Machine-learning estimates, not calculations

| crystal | space group | system | theory | remark | result |
|---|---|---|---|---|---|
| Al2O3 | R-3c | Se migration by the interstitial mechanism, corundum, charge +2 | ML-predicted r2SCAN | - | migration barrier 2.42 eV |
| monoclinic HfO2 | P21/c | C on O's site next to interstitial Be | estimated HSE06 | shallow levels aren't counted | (6+/8+) charge transition level above the VBM 1.58 eV |
| β-Ga2O3 | - | N–vacancy complex (N_{i}–V_{O}) | ML-predicted HSE06 | shallow levels aren't counted | (−/+) charge transition level above the VBM 3.59 eV |
| InP | F-43m | Nb migration by the interstitial mechanism, zinc-blende, charge 0 | ML-predicted r2SCAN | - | migration barrier 1.19 eV |
| wurtzite GaN | P63mc, #186 | Mg–K complex (Mg_{Ga}–K_{Ga}) | ML-predicted HSE06 | - | complex binding energy (energy released on pairing) for K_{Ga} (q = -2) + Mg_{Ga} (q = -1) ⇌ (K_{Ga}-Mg_{Ga}) (q = -3) -0.84 eV |
| cubic GaAs | - | Zn–Fe complex (Zn_{Ga}–Fe_{Ga}) | ML-estimated HSE06 | - | complex binding energy (energy released on pairing) for p-type limit, EF = Ev 0.17 eV |
| bixbyite Y2O3 | - | H–Zn complex (H_{i}–Zn_{Y}) | ML-predicted HSE06 | shallow levels aren't counted | (+/2+) charge transition level above the VBM 0.57 eV |
| cuprite (Cu2O) | - | Y–Cl complex (Y_{Cu}–Cl_{O}) | surrogate HSE06 | - | complex binding energy (energy released on pairing) for neutral defects 0.86 eV |
| zircon-type ZrSiO4 | I41/amd, #141 | diffusion of interstitial I, singly negative | ML-HSE06 | - | migration barrier 0.24 eV |
| anatase TiO2 | I41/amd, #141 | Fe–C complex (Fe_{Ti}–C_{Ti}) | ML-estimated HSE06 | - | complex binding energy (energy released on pairing) for neutral defects 0.31 eV |
| fluorite CaF2 | - | Ni–Y complex (Ni_{i}–Y_{Ca}) | ML-HSE06 | - | complex binding energy (energy released on pairing) for Y_{Ca} (q = +1) + Ni_{i} (q = 0) ⇌ (Y_{Ca}-Ni_{i}) (q = +1) 0.22 eV |
| cubic Sc2O3 | Ia-3 | Te on O's site next to interstitial Mn | surrogate HSE06 | - | complex binding energy (energy released on pairing) for Te_{O} (q = 0) + Mn_{i} (q = 0) ⇌ (Te_{O}-Mn_{i}) (q = 0) 0.47 eV |